Surrogate-model predictions for possibly hypothetical materials:

We ran ML-r²SCAN on GaGeS$_{3}$ (space group P$\bar{1}$) (remark: without LO-TO splitting) and found that its top optical phonon is 427 cm-1.

When Pm-3m YZn(100) on R3c BiFeO3(11-20) is calculated with ML-r²SCAN+rVV10 with HSE06 band edges (remark: this method failed a lab check), the electron barrier is 0.86 eV.

When Sn$_\text{Bi}$ in bismuth triborate (space group P2$_{1}$/c) is calculated with ML-HSE (remark: further charges may be stable), the transition level above valence band (+1/0) is 1.55 eV.

When an Au(001)/MoSi-terminated Mo$_{5}$Si$_{3}$(110) stack is calculated with ML-r²SCAN+rVV10 (remark: this method failed a lab check), the work of separation is 3.19 J/m².

We ran ML-r²SCAN+rVV10 on a-ZrO₂-ZnO (molar ratio 67:33) (remark: a learned potential made the glass) and found that its formation energy is -3.15 eV/atom.

When a (001) slab of F$_{3}$FeMgO (space group P2$_{1}$/m) is calculated with ML-r²SCAN+U, the surface energy is 0.55 J/m2.

When KBeH3 (space group Pm-3m) is calculated with ML-r²SCAN (remark: without LO-TO splitting), the top optical phonon is 1515 cm-1.

When the (30-31) surface of MgNi5 (space group P6/mmm) is calculated with ML-r²SCAN, the work function is 4.35 eV.

We ran ML-r²SCAN+rVV10 on KSbZn (space group P6$_{3}$/mmc) and found that its mean electron mass is 0.151 m_e.

When AlLaMnO$_{8}$Sr$_{3}$ (space group Amm2) is calculated with ML-r²SCAN+U and HSE06, the electronic permittivity is 4.37.

We ran ML-r²SCAN on Al$_{2}$MgTe$_{4}$ (space group I$\bar{4}$) and found that its electronic permittivity by r2SCAN is 6.31.

We ran ML-HSE on CuO$_{2}$Pt (space group I4$_{1}$22) and found that its estimated band gap is 2.42 eV.

We ran ML-RPBE on a (010) slab of RuSn$_{2}$Te (space group Cmcm) and found that its adsorption energy of CO by RPBE is -0.33 eV.

When a (201) slab of C$_{6}$K$_{5}$N$_{6}$Re (space group C2/m) is calculated with ML-r²SCAN+rVV10, the ionization energy is 4.32 eV.

We ran ML-HSE06 with spin-orbit coupling where it matters, averaged at 300 K, over all directions on AgBBeCu$_{6}$Se$_{6}$ (space group Cc) (carriers: holes) and found that its mean hole mass in HSE06 is 0.83 mₑ.

When In3Sn3Pd2Pt24 (space group P3m1) is calculated with ML-r²SCAN, the plasma frequency is 3.00 eV.

We ran ML-r²SCAN+rVV10 with HSE06 band edges on monolayer MoSSe (S side down) on TiN(110) (remark: this method failed a lab check) and found that its electron barrier is 0.31 eV.

We ran ML-r²SCAN on CaGaIr$_{4}$Y$_{2}$ (space group P4/mmm) and found that its energy of formation is -0.58 eV/atom.

When As$_{2}$BeCs$_{4}$ (space group Cm) (at 300 K) is calculated with ML-r²SCAN+rVV10, the isotopically pure lattice thermal conductivity is 0.48 W/(m K).

When GeIrO$_{6}$Zn (space group P$\bar{3}$1c) (at 300 K) is calculated with ML-r²SCAN, the isotopically pure lattice thermal conductivity is 6.3 W/(m K).

When the junction between ZnSTe (56.25% Te) and Al$_{0.875}$Ga$_{0.125}$P$_{0.5625}$Sb$_{0.4375}$ on InP(001) is calculated with ML-HSE06 with spin–orbit coupling (remark: this method failed a lab check), the hole barrier from the first layer into the second is -0.36 eV.

We ran ML-r²SCAN+rVV10 and HSE06 on As$_{3}$F$_{18}$Sb$_{2}$ (space group P2$_{1}$/c) and found that its electronic permittivity is 2.26.

When the sodium scandium chloride NaScCl₄ (space group P2/c) is calculated with ML-r²SCAN, the shear modulus is 9.7 GPa.

We ran ML-HSE on F$_\text{S}$ in Pd$_{2}$S$_{4}$Si (space group P2$_{1}$/c) (remark: further charges may be stable) and found that its transition level above valence band (+1/0) is 1.48 eV.

We ran ML-r²SCAN+rVV10 on a (121) slab of Ag$_{2}$GeTe$_{4}$Zn (space group I$\bar{4}$) and found that its surface energy is 0.47 J/m2.

When Ge$_{7}$P$_{24}$SnTh$_{32}$ (space group P$\bar{4}$m2) is calculated with ML-r²SCAN+rVV10, the bulk modulus is 108 GPa.

When amorphous Al57Ti43 oxide is calculated with ML-r²SCAN+rVV10 (remark: a learned potential made the glass), the density is 3.55 g/cm³.

We ran ML-r²SCAN+rVV10 on bilayer CuBiP2Se6 (remark: this method failed a lab check) and found that its work of separation is 0.271 J/m².

We ran ML-HSE06 with spin–orbit coupling on the junction between ZnTe and MgSeTe (56.25% Te) on In$_{0.5}$Al$_{0.5}$As(001) (remark: this method failed a lab check) and found that its hole barrier from the first layer into the second is 0.91 eV.

We ran ML-r²SCAN+rVV10 on CsLaSnSe3 (space group P21/m) and found that its energy of formation is -1.53 eV/atom.

When cubic Ar(110) on top of tetragonal Pr$_{2}$O$_{2}$Te(101) is calculated with ML-r²SCAN+rVV10 with HSE06 band edges (remark: 4f levels left out), the valence offset (film less substrate) is -7.25 eV.

We ran an ML model of a learned potential on amorphous Si96Sr4 oxynitride with 16% N and found that its density is 2.47 g/cm³.